ML-r2SCAN+U gives Th$_3$Fe$_4$O$_{12}$ (space group P6$_3$/mmc) a compression modulus of 188 GPa.

ML-r2SCAN+rVV10 predicts that a (110) slab of In$_{10}$Te$_5$Se$_6$O$_4$ (space group I4$_1$md) (from the bulk band edges) has an IP of 5.74 eV.

ML-r2SCAN+rVV10 predicts that Si$_{19.2}$Ba$_{10.7}$Zr$_{8.4}$O$_{53}$N$_{8.6}$ glass (remark: a learned potential made the glass) has a density (d) of 4.13 g/cm^3.

ML-r²SCAN predicts that the GaAs(110)–NiB interface has an interfacial energy of 1.02 J/m2.

ML-r2SCAN+rVV10 with HSE06 band edges gives VTe$_2$/monolayer PdS$_2$ (remark: this method failed a lab check) a barrier height Φ$_{Bn}$ of 0.89 eV.

ML-r²SCAN gives Be$_2$CoGe (space group Fm-3m) a predicted electronic band gap of 0.00 eV.

ML-r²SCAN predicts that amorphous Si62W38 oxynitride with 59% N (remark: a learned potential made the glass) has an ε$_s$ of 10.7.

ML-r2SCAN+rVV10 gives a cubic LaS(100)/tetragonal Cu$_2$ZnSiTe$_4$(001) junction (remark: this method failed a lab check) an ideal work of separation of 1.18 J/m2.

ML-r2SCAN with HSE06 band edges predicts that the β-Ga$_2$O$_3$(100)–Ti$_5$Si$_3$ interface (remark: this method failed a lab check) has a barrier height Φ$_{Bn}$ of 0.14 eV.

ML-r²SCAN gives amorphous B36C32Al22Bi10 oxide (remark: a learned potential made the glass) an ε$_s$ of 6.02.

ML-r²SCAN predicts that Ir$_3$Ru$_2$Mg (space group P-62m) has an unscreened plasma frequency of 5.30 eV.

ML-r²SCAN gives amorphous As66Si34 oxide (remark: a learned potential made the glass) a formation energy per atom of -2.23 eV atom⁻¹.